Compound, Symmetry, System, Method, Remark, Result
orthorhombic Ca₂Sn, -, Al replacing Sn, ML-r²SCAN with HSE06 band edges, further charges may be stable, (0/−) CTL above the VBM 0.1 eV
Li2GeS3, Cmc21, "(221) surface, from the bulk band edges", ML-hybrid DFT (HSE06), -, E_vac − E_VBM 6.9 eV
ThO(SeO4), C2/c, -, ML-DFT (r2SCAN), -, estimated VBM–CBM gap 3.9 eV
Mg4Fe6O12(SO4), I-43m, "neutral O vacancy, O-rich", ML-r²SCAN+rVV10, -, formation energy E_f 3.1 eV
BaCaSi, Pnma, interstitial H, "an ML model of the study of a defect (r²SCAN, against HSE06's band edges)", further charges may be stable, E_f(defect) at EF = (EV + EC)/2 for the most favorable chemical potentials 0.4 eV
silver zinc fluoride (AgZnF₅), C2/c, -, ML-DFT (r2SCAN), -, shear modulus μ 20 GPa
NiZn(AlO₃)F, Cm, -, ML-hybrid DFT (HSE06), -, estimated VBM–CBM gap 4.1 eV
C₁₂H₂₁NAs₃Se, P2₁, -, ML-hybrid DFT (HSE06), -, estimated VBM–CBM gap 3.4 eV
chromium aluminum germanide (Cr₂AlGe), P4/mmm, (101) surface, ML-DFT (r2SCAN), -, work function Φ 4.3 eV
a-Si₀.₄₇Mg₀.₃₃Y₀.₂O₀.₉₂N₀.₄₃, -, -, ML-DFT (r2SCAN), a learned potential made the glass, energy of formation -2.5 eV/atom
a-Se₈₄Ge₉B₇, -, -, ML-r²SCAN+rVV10, a learned potential made the glass, Young's modulus E 13 GPa
film of Pb(111) on TiO2-ended BaTiO₃(001) (cubic perovskite type), -, -, ML-r²SCAN+rVV10 with HSE06 band edges, -, n-type SBH 0.0 eV
LaY3Al4O12, Pm, -, ML-DFT (r2SCAN), without LO-TO splitting, highest phonon wavenumber at q = 0 (without LO–TO splitting) 741 cm⁻¹
Na2CoO3, C2/m, -, ML-r²SCAN+U, -, electron band mass 5 m_0
lanthanum bismuth hafnium oxide (LaBiHf₂O₇), P1̄, -, ML-r²SCANh, -, εs 35
Ba₄Ca₄AsP₃O₂, P2, -, ML-r²SCAN+rVV10, -, shear modulus μ 30 GPa